Crystal & Symmetry & Case & Functional & Remark & Result \\
\hline
Na2LiH24N9 & R-3c & - & ML-r²SCAN+rVV10 & - & mh* 10 m0 \\
TiV & Pm-3m & (001) slab & an ML model of the study of adsorption in HSE06+D4 (starting from r²SCAN's structures) & - & E_ads(H) from HSE06+D4 -1.1 eV \\
Pt3Ir on amorphous HfSiO4 with 4.5 O/nm² between them & - & - & ML-DFT-r2SCAN & a learned potential made the glass; this method failed a lab check & eWF 6.2 eV \\
Ti5PtMn2 & I4/mmm & - & ML-DFT-r2SCAN & - & formation energy -0.3 eV/atom \\
film of RuAl(110) on Ti-terminated orthorhombic perovskite-type CaTiO3(010) & - & - & ML-r²SCAN+rVV10 with HSE06 band edges & - & barrier height ΦBn 0.5 eV \\
Ge11H15NdO10 & P-1 & - & ML-r²SCAN+rVV10 & - & formation energy -0.9 eV/atom \\
In3BeZn2 & P4/mmm & - & ML-DFT-r2SCAN & - & shear modulus of elasticity 14 GPa \\
BaTiP2 & R3m & - & ML-DFT-HSE06 & - & predicted band gap 0.0 eV \\
CoP4O11 & P21/c & - & ML-r²SCAN+U, with HSE06's ε∞ & - & total (electronic + ionic) dielectric constant 4.8 \\
Na2ZrO3 & C2/c & - & ML-DD-RSH-CAM with spin-orbit coupling & - & predicted band gap 7.7 eV \\
Ti4Al2Sn3Mo2C4 & I-42m & - & ML-DFT-r2SCAN & - & ωp 3.3 eV \\
CsRb2YBr6 & R-3m & - & ML-r²SCAN+rVV10 & - & mh* 4 m0 \\